Estimates from a network trained on simulations

ML-DD-RSH-CAM gives a Ge-for-Al substitution (Ge_Al) in ordered Ga₀.₂₅Al₀.₇₅N (Cm) (remark: further charges may be stable) a transition level above valence band (+1/0) of 5.39 eV. ML-DFT-HSE06 gives V vacancy in Ba2VN3 (C2/c) (remark: further charges may be stable) a transition level above valence band (+1/0) of 1.76 eV. ML-r2SCAN with HSE06 band edges gives Fe on Mg's site in MgGaTaO5 (C2/c) (remark: further charges may be stable) a transition level above valence band (+1/0) of 3.37 eV. ML-DFT-HSE06 gives a F-for-O substitution (F_O) in kotoite (Mg₃(BO₃)₂) (remark: further charges may be stable) a transition level above valence band (+1/0) of 5.18 eV. ML-DD-RSH-CAM gives a C-for-I substitution (C_I) in laurionite-type Pb(OH)I (remark: further charges may be stable) a transition level above valence band (+1/0) of 1.91 eV. ML-DFT-HSE06 predicts that Li in an interstitial position (Liᵢ) in Rh2O3(II)-type Ga₂O₃ (remark: further charges may be stable) has a transition level above valence band (+1/0) of 4.35 eV. ML-r2SCAN+rVV10 with HSE06 band edges gives a F-for-S substitution (F_S) in P₂Pd₃C₂S₂ (P-1) (remark: further charges may be stable) a transition level above valence band (+1/0) of 1.04 eV. ML-DFT-HSE06 gives a S-for-O substitution (S_O) in zircon-type YVO₄ (remark: further charges may be stable) a transition level above valence band (+1/0) of 1.50 eV. ML-r2SCAN with HSE06 band edges gives an O monovacancy (V_O) in Ba₂Zn₂O₂SeS (P3m1) (remark: further charges may be stable) a transition level above valence band (+1/0) of 1.68 eV. ML-r2SCAN with HSE06 band edges predicts that a Nb-for-Ti substitution (Nb_Ti) in ordered Hf₀.₅Ti₀.₅O₂ (P2/c) (remark: further charges may be stable) has a transition level above valence band (+1/0) of 3.85 eV. ML-DFT-HSE06 predicts that N on O's site in Ca3TeO6 (P21/c) (remark: further charges may be stable) has a transition level above valence band (+1/0) of 1.42 eV. ML-r2SCAN with HSE06 band edges gives a Sb monovacancy (V_Sb) in Y₃Cu₃Sb₄ (I-43d) (remark: further charges may be stable) a transition level above valence band (+1/0) of 0.48 eV. ML-r2SCAN with HSE06 band edges gives interstitial H in CuMg2GaS4 (I-42m) (remark: further charges may be stable) a transition level above valence band (+1/0) of 1.63 eV. ML-r2SCAN with HSE06 band edges gives an O interstitial (Oᵢ) in SrMoO₄ (P4/nbm) (remark: further charges may be stable) a transition level above valence band (+1/0) of 1.29 eV. ML-r2SCAN with HSE06 band edges gives an O interstitial (Oᵢ) in BaH(OH) (Pnma) (remark: further charges may be stable) a transition level above valence band (+1/0) of 0.87 eV. ML-DFT-HSE06 predicts that antisite S on the C sublattice (S_C) in C₁₂H₂₀S₆ (I4₁/a) (remark: further charges may be stable) has a transition level above valence band (+1/0) of 0.65 eV. ML-DFT-HSE06 gives a F-for-S substitution (F_S) in HgIn₄P₄S (R3m) (remark: further charges may be stable) a transition level above valence band (+1/0) of 1.10 eV. ML-DD-RSH-CAM predicts that a Cl-for-S substitution (Cl_S) in AlS₂ (P2₁/c) (remark: further charges may be stable) has a transition level above valence band (+1/0) of 1.73 eV. ML-DFT-HSE06 gives Sb on Se's site in Ag2CdSiTe2Se2 (C2) (remark: further charges may be stable) a transition level above valence band (+1/0) of 0.19 eV. ML-r2SCAN+rVV10 with HSE06 band edges gives In on Sn's site in ZrSnS3 (Pnma) (remark: further charges may be stable) a transition level above valence band (+1/0) of 0.60 eV. ML-r2SCAN+rVV10 with HSE06 band edges predicts that antisite O on the Te sublattice (O_Te) in Ca₂OTe (P4/nmm) (remark: further charges may be stable) has a transition level above valence band (+1/0) of 0.22 eV. ML-r2SCAN+rVV10 with HSE06 band edges gives an Y-for-Mg substitution (Y_Mg) in MgZnIn₃Ge₂As₇ (P-1) (remark: further charges may be stable) a transition level above valence band (+1/0) of 0.73 eV. ML-DFT-HSE06 gives a Eu-for-Pb substitution (Eu_Pb) in Ca₂Ga₁₀Pb₃Se₁₀S₁₀ (P-6m2) (remark: further charges may be stable) a transition level above valence band (+1/0) of 0.75 eV. ML-r2SCAN with HSE06 band edges gives a P-for-O substitution (P_O) in Mg₂B₂O₅ (P-1) (remark: further charges may be stable) a transition level above valence band (+1/0) of 2.48 eV. ML-r2SCAN with HSE06 band edges gives antisite Ta on the Pd sublattice (Ta_Pd) in Ta₂Pd₃Se₈ (Pbam) (remark: further charges may be stable) a transition level above valence band (+1/0) of 1.05 eV. ML-r2SCAN with HSE06 band edges gives a Cr-for-Al substitution (Cr_Al) in Mg₂Al₂O₅ (Ima2) (remark: further charges may be stable) a transition level above valence band (+1/0) of 1.51 eV. ML-DFT-HSE06 predicts that interstitial H in CoP2 (P21/c) (remark: further charges may be stable) has a transition level above valence band (+1/0) of 0.65 eV. ML-DFT-HSE06 gives interstitial H in MgTiO3 (R3c) (remark: further charges may be stable) a transition level above valence band (+1/0) of 4.23 eV. ML-DFT-HSE06 gives antisite Sb on the Mn sublattice (Sb_Mn) in AgMn₃SbS₅ (P1) (remark: further charges may be stable) a transition level above valence band (+1/0) of 1.02 eV. ML-r2SCAN with HSE06 band edges predicts that antisite Ta on the Sc sublattice (Ta_Sc) in ScTa₃O₆ (P6₃/mcm) (remark: further charges may be stable) has a transition level above valence band (+1/0) of 1.11 eV. ML-DD-RSH-CAM gives Er on Al's site in GaAl3P4 (P-43m) (remark: further charges may be stable; 4f levels left out) a transition level above valence band (+1/0) of 0.01 eV. ML-r2SCAN with HSE06 band edges gives O on F's site in SrMg2F6 (P-31m) (remark: further charges may be stable) a transition level above valence band (+1/0) of 1.74 eV.